These calculated values have been blurred a little, so none is exact.

The table lists the approximate r2SCAN (VASP, unrelaxed) ΔSBH for electrons for S for Si in plane 5 (site 3, with 1 Ge and 3 Si as neighbours) at a contact of amorphous Ti0.50(Si,Ge)0.50 on Si0.5Ge0.5, wide sample 3 as -0.79 eV.
What does approximate r2SCAN (VASP, relaxed) give for the ΔSBH for electrons of substitutional As on Si site 3 (4 Ti and 2 Si neighbors) in layer 1 of the a-Ti0.50Si0.50/Si interface (sample 7)? about -0.04 eV.
For wide model 3 of the a-Ti0.50Si0.50/Si interface with P_Si in plane 5 (site 3, 4 Si in the first shell), the approximate HSE06 (VASP, unrelaxed) ΔSBH for electrons is about -0.22 eV.
We report the approximate HSE06 with spin–orbit coupling ΔSBH for electrons for In for Si in plane 2 (site 4, with 1 Ti and 4 Si as neighbours) at a contact of amorphous Ti0.50Si0.50 on Si, sample 15 as about -0.1 eV.
Turning to the Ga-for-Ge substitution at plane 5, site 3 (1 Ge + 3 Si coordination) in a-Ti0.50(Si,Ge)0.50-on-Si0.5Ge0.5 contact sample 4, the approximate r2SCAN (VASP, relaxed, k points: 6) ΔSBH for electrons amounts to 0.65 eV.
We report the approximate HSE06 with spin–orbit coupling ΔSBH for electrons for substitutional As on Si site 4 (1 Ti and 4 Si neighbors) in layer 2 of the a-Ti0.62Si0.38/Si interface (sample 2) as -0.01 eV.
Here the ΔSBH for electrons for Sb in a void of the film (site 1, with 1 Ti and 8 Si as neighbours) at a contact of amorphous Ti0.50Si0.50 on Si, sample 1 is given by approximate r2SCAN (VASP, relaxed, spin orbit: False) as 0.06 eV.
We report the approximate r2SCAN (VASP, relaxed) ΔSBH for electrons for a-Ti0.50Si0.50/Si interface model 11 with Sn_Si in plane 3 (site 1, 4 Si in the first shell) as -0.02 eV.
Note on a-Co0.50Si0.50/Si interface model 4 with Sn_Si in plane 2 (site 1, 4 Si in the first shell): ΔSBH for electrons with approximate HSE06 with spin–orbit coupling is about -0.02 eV.
Modelling P substituting for Ge in an amorphous Ti0.62(Si,Ge)0.38 contact film on Si0.5Ge0.5 (sample 4, site 6, 7 Ti and 2 Si neighbors) with approximate HSE06 with spin–orbit coupling, one finds that the ΔSBH for electrons is 0.1 eV.
Modelling As for Si in plane 5 (site 1, with 4 Si as neighbours) at a contact of amorphous Ti0.50Si0.50 on Si, wide sample 1 with approximate r2SCAN (VASP, relaxed), one finds that the ΔSBH for electrons is about -0.27 eV.
Going by approximate r2SCAN (VASP, unrelaxed, k points: 2, spin orbit: False), the ΔSBH for electrons for a-Ti0.33Si0.67/Si interface model 4 with In_Si in plane 2 (site 2, 4 Si in the first shell) should be about 0.6 eV.
For reference, the approximate r2SCAN (VASP, unrelaxed) ΔSBH for electrons for As for Si in the film (site 3, with 7 Ti and 2 Si as neighbours) at a contact of amorphous Ti0.50(Si,Ge)0.50 on Si0.5Ge0.5, sample 2 is -0.17 eV.
The approximate r2SCAN (VASP, relaxed) result for the ΔSBH for electrons of a-Ti0.50Si0.50/Si interface model 23 with Sn_Si in plane 5 (site 1, 4 Si in the first shell) is about -0.1 eV.
The approximate HSE06 (VASP, unrelaxed) prediction for the ΔSBH for electrons of the S-doped a-Ti0.50(Si,Ge)0.50/Si0.5Ge0.5 contact (wide sample 3, dopant on Si site 3 in plane 4, coordination: 2 Ge + 2 Si) is -0.69 eV.
